Compound, Space group, Case, Functional, Specific surface energy [J m⁻²]
Zr4Rh3Au (130) surface, "Imm2, #44", -, ML-r2SCAN, 1.7
NbTe2 (20-1) surface, "C2/m, #12", -, ML-r2SCAN+rVV10, 0.3
BaPdGa (110) surface, "Pbcm, #57", -, ML-r2SCAN, 0.6
Al3VO6, P2/c, (010) surface, ML-r2SCAN+U, 1.8
CaSnTe2, P4/mmm, (114) surface, ML-r2SCAN, 0.3
ordered Bi2Se2.25Te0.75 (001) surface, "P-1, #2", -, ML-r2SCAN+rVV10, 0.2
GaV2O6 (110) surface, "P42nm, #102", -, ML-r2SCAN+U+rVV10, 0.8
BiAlO3, Pcca, (101) surface, ML-r2SCAN, 0.7
ullmannite-type PdSbSe (201) surface, -, -, ML-r2SCAN, 0.6
Hf5Ga3Si (11-20) surface, "P63/mcm, #193", -, ML-r2SCAN, 2.0
ScTa2C3 (010) surface, "Immm, #71", -, ML-r2SCAN, 1.6
Zn(NH3)2(VH4)F4·H2O (100) surface, "P1, #1", -, ML-r2SCAN+rVV10, 0.3
Li11InW6O24, P1, (011) surface, ML-r2SCAN, 0.4
KMg2SbS4 (211) surface, "I-4, #82", -, ML-r2SCAN+rVV10, 0.5
BaLa2ZnTe4S (100) surface, "I4/mcm, #140", -, ML-r2SCAN, 0.4
Mg2Ni3P, P63/mmc, (11-22) surface, ML-r2SCAN, 1.6